crystal & space group & functional & average speed of sound [km/s] \\
\hline
Th4RhS3 & Cmmm & ML-r2SCAN & 2.4 \\
Nb12Si2PdAu & #139 & ML-r2SCAN & 3.1 \\
intermetallic Cu5ZnAl4 & #123 & ML-r2SCAN & 3.0 \\
LaGa3(BO3)4 & #155 & ML-r2SCAN & 4.0 \\
Te2AuZn4Ge3 & #115 & ML-r2SCAN & 1.9 \\
ZrAuAl & P-62m & ML-r2SCAN & 3.0 \\
intermetallic Bi6AuZn5 & #65 & ML-r2SCAN & 1.3 \\
Sr6B3I2BrO9 & #107 & ML-r2SCAN & 2.8 \\
intermetallic AuPd2Sn2 & #72 & ML-r2SCAN & 1.8 \\
La2Ir4Ge3Te & #115 & ML-r2SCAN & 2.5 \\
Hf2Al3B4Mo2 & #146 & ML-r2SCAN & 4.4 \\
lanthanum nickel cobalt germanide LaNiCoGe2 & #119 & ML-r2SCAN & 3.3 \\
Ti7MoN8 & R-3m & ML-r2SCAN & 6.3 \\
calcium magnesium arsenide CaMg4As5 & #71 & ML-r2SCAN+rVV10 & 3.0 \\
intermetallic ScNi3Pt4 & #139 & ML-r2SCAN & 2.8 \\
Al5P3Te3 & #25 & ML-r2SCAN+rVV10 & 3.4 \\
intermetallic Tb4Cd3Pd2 & #12 & ML-r2SCAN & 1.9 \\
AgNb2(PO4)3 & #167 & ML-r2SCAN+U & 3.9 \\
intermetallic RuPdZn2Ga & #44 & ML-r2SCAN & 2.8 \\
BeAs2O6 & P21/c & ML-r2SCAN & 3.8 \\
Yb4Ni7B8AuO4 & #139 & ML-r2SCAN & 3.3 \\
K3Lu6Ag6I2O & Cmmm & ML-r2SCAN & 1.7 \\
GdSc3(AsO3)4 & R32 & ML-r2SCAN & 3.0 \\
ThNTe & #129 & ML-r2SCAN+rVV10 & 2.1 \\
molybdenum monoboride & #129 & ML-r2SCAN & 5.5 \\
intermetallic La2MgAg7 & #115 & ML-r2SCAN & 1.5 \\
intermetallic Ag10Mo9Pt5 & #166 & ML-r2SCAN & 2.3 \\
intermetallic Ca2MgY4Ga3 & #115 & ML-r2SCAN & 3.0 \\
SiGeAs2Au2 & P21/c & ML-r2SCAN+rVV10 & 2.1 \\
BaCr2TeO6 & #15 & ML-r2SCAN & 2.3 \\
intermetallic Ca6AgIn & #139 & ML-r2SCAN & 2.6 \\
Sr2Mg7Ti4GaSn & #160 & ML-r2SCAN & 3.2 \\